Machine-learning estimates, not calculations

According to estimated HSE06, a potassium interstitial beside an As_Si substitution in 4H-SiC has a binding energy of the pair in charge state +2 of -0.44 eV.